Task: estimate the ML-r2SCAN+rVV10 result for a-Ge3Si21Se76 (remark: a learned potential made the glass).
Answer: density 3.61 g/cm³

Task: estimate the ML-r2SCAN+rVV10 result for rhombohedral SrPuCl6 in R-3.
Answer: electron effective mass 23.4 electron masses

Q: What does ML-DFT (r2SCAN) give for Ca4NdO5 in I4/m?
A: The bulk modulus is 123 GPa.

Q: What does ML-r2SCAN+rVV10 give for orthorhombic P2O2(SO4)3(011) surface in Pna21?
A: The surface energy is 0.23 J/m².

Task: estimate the ML-hybrid DFT (HSE06) result for Cs2AgAuBr6 in I4/mmm.
Answer: estimated band gap 0.76 eV

Task: estimate the ML-DFT (r2SCAN) result for AlGaN2(0001) with a MoP overlayer.
Answer: interface energy 1.35 J/m²

Task: estimate the ML model of the study of a defect (r2SCAN, against HSE06's band edges) result for the point defect H(i) in tetragonal CuBe2InTe4 in I-42m (remark: further charges may be stable).
Answer: defect's formation energy in mid-gap, under the growth that favours it 1.79 eV

Q: What does ML-r2SCAN+rVV10 with HSE06 band edges give for Li on Zn's site in Mg2ZnCd2HgSe6 in Cc (in the growth that favours it most) (remark: further charges may be stable)?
A: The formation energy with Fermi level in mid gap is 0.28 eV.

Q: What does ML-DFT (r2SCAN) give for tetragonal Ti5Co4Ag(112) surface in P4/mmm?
A: The surface energy is 2.16 J/m².

Task: estimate the ML-r2SCAN with hybrid band edges result for amorphous Sc0.8Sr0.2O1.4 on top of 4H-SiC (remark: a learned potential made the glass; this method failed a lab check).
Answer: electron barrier 0.46 eV

Task: estimate the ML-DFT (r2SCAN) result for rhombohedral Sr3Zn2Al7 in R-3m.
Answer: plasma frequency 4.75 eV

Q: What does ML-r2SCAN with HSE06 band edges give for Si(100) with a Ni3B overlayer, with Sb segregation (remark: this method failed a lab check)?
A: The electron barrier is 0.42 eV.